Estimates, from a fitted model

Columns: ML-estimated fundamental gap [eV]; ML-estimated volume per atom [Å³]; ML-estimated enthalpy of formation ΔH_f [eV/atom]; ML-estimated Debye temperature [K]
Ga1.3Sb0.7Se0.15 = 0.60 24.6 -0.24 236
Sr0.4Eu0.6TiO3 = 1.92 12.03 -3.46 530
NbNi2N3 = 1.07 10.04 -0.45 503
HoB66 = 0.92 7.68 -0.13 1177
CdCu2SiTe4 = 1.43 27.4 -0.24 205
PrBe3P3 (P63/mmc, #194) = 0.45 15.80 -0.80 508
NaLiCdIr2S5 = 1.13 18.27 -0.76 251
Pb0.4Ca0.3Sr0.3Mo0.9S0.1O4 = 3.45 14.17 -2.26 316